1. Ba2Rh6Bi5 (I4/mmm, no. 139): ML-r2SCAN longitudinal sound velocity 3.38 km s⁻¹
2. GaCoSiSn2Au3 (I4/mmm): ML-r2SCAN+rVV10 lowest energy among non-FM spin configurations, referenced to FM -6 meV per magnetic atom
3. Ce7AuO12 (R-3, no. 148): ML-r2SCAN+rVV10 atomic volume 16.0 Å³/atom
4. BaScZn2 (P4/mmm, no. 123): ML-r2SCAN ρλ along the most favorable axis 11.8 ×10⁻¹⁶ Ω m²
5. Zn4CoSe4Te (Imm2, no. 44): ML-r2SCAN zero-point energy correction 27.6 meV atom⁻¹
6. Ga2Mo3Au2S7 (I-4): ML-r2SCAN energy separation between the two highest valence bands 0.077 eV
7. Na2Cd2O3 (P21/c), at 300 K: ML-r2SCAN median τ_ph (heat carriers) 2.84 ps
8. Na2MgSn2S6 (C2/m, no. 12): ML-r2SCAN+rVV10 predicted E_g^dir 2.34 eV